Estimates for ideal, clean interfaces

Q: What does ML-predicted r²SCAN+rVV10 give for P-3m1 SiTe2(10-10) on Fm-3m Pd(111)?
A: The work of separation W$_{sep}$ is 2.47 J/m2.

Q: What does ML-predicted r²SCAN+rVV10 give for Sb$_{2}$TeSe$_{2}$(0001) on top of Cu$_{2}$ZnSiS$_{4}$(010)?
A: The work of separation W$_{sep}$ is 0.3 J/m2.

Q: What does ML-predicted r²SCAN+rVV10 give for Pt(110) on top of BaSnO$_{3}$(110) (remark: this method failed a lab check: work of separation)?
A: The work of separation W$_{sep}$ is 1.92 J/m2.

Task: estimate the ML-predicted r²SCAN+rVV10 result for the MgCO$_{3}$(10$\bar{1}$4)–Sn(100) interface (remark: this method failed a lab check: a work of adhesion's change between two substrates).
Answer: work of separation W$_{sep}$ 0.33 J/m2

Task: estimate the ML-predicted r²SCAN+rVV10 result for Cmcm SrSn(010) on P63/mmc Co(0001).
Answer: work of separation W$_{sep}$ 1.67 J/m2

Task: estimate the ML-predicted r²SCAN+rVV10 result for TaB(001) on top of LiGa(100).
Answer: work of separation W$_{sep}$ 2.81 J/m2

Q: What does ML-predicted r²SCAN+rVV10 give for Ni$_{2}$Ge(100) on top of Nb$_{3}$S$_{4}$(10$\bar{1}$0)?
A: The work of separation W$_{sep}$ is 1.85 J/m2.

Q: What does ML-predicted r²SCAN+rVV10 give for Mo$_{3}$B$_{2}$(110) on top of RuAs$_{2}$(001) (remark: this method failed a lab check: work of separation)?
A: The work of separation W$_{sep}$ is 3.7 J/m2.

Q: What does ML-predicted r²SCAN+rVV10 give for P-3m1 Ti2O(10-10) on R-3c Ni3C(01-12)?
A: The work of separation W$_{sep}$ is 5.05 J/m2.

Q: What does ML-predicted r²SCAN+rVV10 give for Ru(0001) on top of CuSe$_{2}$(010)?
A: The work of separation W$_{sep}$ is 2.46 J/m2.

Q: What does ML-predicted r²SCAN+rVV10 give for Pm-3m ScPt3(100) on P-3m1 Ta2C(0001)?
A: The work of separation W$_{sep}$ is 6.11 J/m2.

Q: What does ML-predicted r²SCAN+rVV10 give for the ZrSiO$_{4}$(100)–Pd(111) interface (remark: this method failed a lab check: a work of adhesion's change between two substrates)?
A: The work of separation W$_{sep}$ is 1 J/m2.

Task: estimate the ML-predicted r²SCAN+rVV10 result for TiAl(001) on top of TbHg(110).
Answer: work of separation W$_{sep}$ 3.07 J/m2

Task: estimate the ML-predicted r²SCAN+rVV10 result for the Sr$_{2}$TiO$_{4}$(001)–In(101) interface (remark: this method failed a lab check: a work of adhesion's change between two substrates).
Answer: work of separation W$_{sep}$ 0.72 J/m2

Q: What does ML-predicted r²SCAN+rVV10 give for the OsO$_{2}$(110)–Cd(0001) interface (remark: this method has passed no lab check, and failed one on pairs that react)?
A: The work of separation W$_{sep}$ is 1.34 J/m2.

Q: What does ML-predicted r²SCAN+rVV10 give for NbSe$_{2}$(0001) on top of CaCl$_{2}$(010) (remark: this method failed a lab check: work of separation)?
A: The work of separation W$_{sep}$ is 0.19 J/m2.

Q: What does ML-predicted r²SCAN+rVV10 give for Pt(001) on TiC(110) (rock salt structure) (remark: this method has passed no lab check, and failed one on pairs that react)?
A: The work of separation W$_{sep}$ is 4.94 J/m2.

Task: estimate the ML-predicted r²SCAN+rVV10 result for GaF$_{3}$(01$\bar{1}$2) on top of Ta$_{2}$O$_{5}$(110).
Answer: work of separation W$_{sep}$ 0.69 J/m2

Task: estimate the ML-predicted r²SCAN+rVV10 result for I4/mmm HfH2(112) on P-421m BaS3(001) (remark: this method failed a lab check: work of separation).
Answer: work of separation W$_{sep}$ 2.37 J/m2

Task: estimate the ML-predicted r²SCAN+rVV10 result for Ta(110) on ZnWO4(010) (wolframite structure) (remark: this method failed a lab check: a work of adhesion's change between two substrates).
Answer: work of separation W$_{sep}$ 2.17 J/m2

Q: What does ML-predicted r²SCAN+rVV10 give for Ir$_{2}$P(111) on top of SrHg(111)?
A: The work of separation W$_{sep}$ is 2 J/m2.

Task: estimate the ML-predicted r²SCAN+rVV10 result for P63/mmc NiAs(10-11) on P42/nmc ZrO2(001) (remark: this method failed a lab check: work of separation).
Answer: work of separation W$_{sep}$ 0.89 J/m2

Task: estimate the ML-predicted r²SCAN+rVV10 result for bcc W(100) on top of TmAu(100).
Answer: work of separation W$_{sep}$ 3.72 J/m2

Q: What does ML-predicted r²SCAN+rVV10 give for Ni$_{3}$C(11$\bar{2}$3) on top of ScTe(10$\bar{1}$1)?
A: The work of separation W$_{sep}$ is 2.9 J/m2.

Q: What does ML-predicted r²SCAN+rVV10 give for Cmcm ZrGe2(021) on Pm-3m RuAl(111)?
A: The work of separation W$_{sep}$ is 4.31 J/m2.

Q: What does ML-predicted r²SCAN+rVV10 give for MgPd(111) on top of Yb(100)?
A: The work of separation W$_{sep}$ is 2.75 J/m2.

Task: estimate the ML-predicted r²SCAN+rVV10 result for Pt$_{2}$Te$_{3}$(0001) on top of Sc$_{5}$Si$_{3}$(0001).
Answer: work of separation W$_{sep}$ 1.71 J/m2

Task: estimate the ML-predicted r²SCAN+rVV10 result for Mg$_{2}$Sn(111) on top of LiI(111).
Answer: work of separation W$_{sep}$ 0.46 J/m2

Q: What does ML-predicted r²SCAN+rVV10 give for ScNi$_{2}$(100) on top of IrO$_{2}$(110)?
A: The work of separation W$_{sep}$ is 4.52 J/m2.

Q: What does ML-predicted r²SCAN+rVV10 give for the InTaO$_{4}$($\bar{1}$11)–CuZn(110) interface (remark: this method failed a lab check: a work of adhesion's change between two substrates)?
A: The work of separation W$_{sep}$ is 1.06 J/m2.

Q: What does ML-predicted r²SCAN+rVV10 give for ZrB$_{2}$(10$\bar{1}$1) on top of Ni$_{3}$P(110)?
A: The work of separation W$_{sep}$ is 3.12 J/m2.

Q: What does ML-predicted r²SCAN+rVV10 give for KLaS$_{2}$(10$\bar{1}$4) on top of TlCl(100)?
A: The work of separation W$_{sep}$ is 0.3 J/m2.